These calculated values have been blurred a little, so none is exact

Crystal & Symmetry & Case & Functional & Remark & Result \\
\hline
monoclinic ordered Hf0.5Zr0.5O2 & Pc & F-Sr pair (F_O–Sr_Hf), an ordered alloy & approximate HSE06 hybrid DFT & the host may rearrange around F_O–Sr_Hf(+1) & binding energy (positive = bound) for F_O¹⁺ + Sr_Hf⁰ ⇌ (F_O–Sr_Hf)¹⁺ 0.4 eV \\
α-quartz SiO2 & P3221 & B on Si's site next to Hf on Si's site & approximate HSE06 hybrid DFT & the host may rearrange around B_Si–Hf_Si(+1) & binding energy (positive = bound) for B_Si¹⁺ + Hf_Si⁰ ⇌ (B_Si–Hf_Si)¹⁺ 0.66 eV \\
silicon (Si) & - & substitutional Ag dopant (Ag_Si) & approximate HSE06 hybrid DFT & - & trap level E_t − E_v (0/1-) 1.02 eV \\
monoclinic hafnium oxide & - & vacancy-H pair (Vac_Hf–H_i) & approximate HSE06 hybrid DFT & the host may rearrange around v_Hf–H_i(-5); v_Hf–H_i(-5) may not be converged; v_Hf(-4) may not be converged & binding energy (positive = bound) for Vac_Hf⁴⁻ + H_i¹⁻ ⇌ (Vac_Hf–H_i)⁵⁻ 0.23 eV \\
cubic ordered Si0.5Ge0.5 & F-43m & interstitial Hf (Hf_i) diffusion, ordered zinc-blende, charge state 0, unpaired electrons: 2 & approximate r2SCAN meta-GGA & If the spin changes on the way, to 0 unpaired electrons, the barrier in HSE06 could be as low as 1.75 eV & 3D migration barrier 1.89 eV \\
monoclinic zirconia & P2_1/c & Sc-F pair (Sc_Zr–F_i) & approximate HSE06 hybrid DFT & Sc_Zr–F_i can rearrange into a lower defect; F_i can rearrange into a lower defect & binding energy (positive = bound) for E_F = E_v + E_g/2 0.13 eV \\
hexagonal molybdenum disulfide (MoS2) & P6_3/mmc & interstitial Cu (Cu_i) diffusion, bulk 2H, charge state +1 & approximate HSE06 hybrid DFT & - & 2D migration barrier in the (0 0 1) plane 0.71 eV \\
wurtzite GaN & P63mc & Sc on Ga's site next to Sc on Ga's site & approximate HSE06 hybrid DFT & - & binding energy (positive = bound) for neutral pair from neutral constituents -0.02 eV \\
A-lanthanum oxide & - & H-H pair (H_i–H_i) & approximate HSE06 hybrid DFT & - & trap level E_t − E_v (2+/0) 2.85 eV \\
4H-silicon carbide & - & F-P pair (F_C–P_Si) & approximate HSE06 hybrid DFT & - & binding energy (positive = bound) for F_C¹⁻ + P_Si¹⁺ ⇌ (F_C–P_Si)⁰ 1.89 eV \\
InGaZnO4 & P2/m & interstitial O next to interstitial O, an ordered alloy & approximate HSE06 hybrid DFT & - & binding energy (positive = bound) for neutral pair from neutral constituents -0.28 eV \\
Al2O3 & R-3c & N migration by the vacancy mechanism, corundum, on O's site, paired with a vacancy of O, charge -1 & approximate HSE06 hybrid DFT & At the highest saddle the closed shell isn't the lowest electronic state & 3D migration barrier 5.05 eV \\
cubic carbon (C) & Fd-3m & Sn-Sn pair (Sn_C–Sn_C) & approximate HSE06 hybrid DFT & Sn_C–Sn_C(+2) may not be converged; Sn_C–Sn_C(+1) may not be converged & trap depth E_c − E_t (2+/1+) 4.19 eV \\
2H-tungsten disulfide & - & Mo-vacancy pair (Mo_W–Vac_W) & approximate HSE06 hybrid DFT & - & trap level E_t − E_v (1-/2-) 0.88 eV \\
quartz-type germanium dioxide & - & Hf-P pair (Hf_Ge–P_Ge) & approximate HSE06 hybrid DFT & - & binding energy (positive = bound) for Fermi level at the host's own trapped hole's level 0.32 eV \\
hexagonal boron nitride & - & vacancy-H pair (Vac_B–H_i) & approximate HSE06 hybrid DFT & v_B can rearrange into a lower defect & binding energy (positive = bound) for Vac_B¹⁻ + H_i¹⁻ ⇌ (Vac_B–H_i)²⁻ 4.18 eV \\
bixbyite yttrium oxide & - & F-N pair (F_O–N_O) & approximate HSE06 hybrid DFT & - & binding energy (positive = bound) for F_O¹⁻ + N_O¹⁻ ⇌ (F_O–N_O)²⁻ -0.66 eV \\
wurtzite AlN & P63mc & Zr on Al's site next to a vacancy of Al & approximate HSE06 hybrid DFT & - & trap depth E_c − E_t (1+/0) 4.48 eV \\
bixbyite indium oxide & - & F-F pair (F_i–F_i) & approximate HSE06 hybrid DFT & F_i–F_i(+1) can rearrange into a lower defect; F_i–F_i can rearrange into a lower defect; F_i(+1) can rearrange into a lower defect; F_i can rearrange into a lower defect & binding energy (positive = bound) for Fermi level at the host's own trapped hole's level 0.05 eV \\
hexagonal tantalum nitride (TaN) & P-6m2 & vacancy-assisted diffusion of substitutional Pt on Ta sites, WC-type & approximate r2SCAN meta-GGA & - & 2D migration barrier in the (0 0 1) plane 2.99 eV \\
rhombohedral lithium tantalate (LiTaO3) & R3c & interstitial Na (Na_i) diffusion, rhombohedral, charge state +1 & approximate r2SCAN meta-GGA & - & 3D migration barrier 2.52 eV \\
zinc-blende AlAs & F-43m & Be on Al's site next to a vacancy of Al & approximate HSE06 hybrid DFT & the host may rearrange around Be_Al–v_Al(0); Be_Al–v_Al can rearrange into a lower defect; v_Al(+1) can rearrange into a lower defect; v_Al can rearrange into a lower defect & binding energy (positive = bound) for Be_Al¹⁻ + Vac_Al¹⁺ ⇌ (Be_Al–Vac_Al)⁰ 1.7 eV \\
zircon-type hafnium silicate & - & F-La pair (F_O–La_Hf) & approximate HSE06 hybrid DFT & - & binding energy (positive = bound) for F_O¹⁺ + La_Hf⁰ ⇌ (F_O–La_Hf)¹⁺ 0.72 eV \\
zinc oxide (ZnO) & - & Mg-vacancy pair (Mg_Zn–Vac_Zn) & approximate HSE06 hybrid DFT & - & binding energy (positive = bound) for E_F = E_v + E_g/2 -0.05 eV \\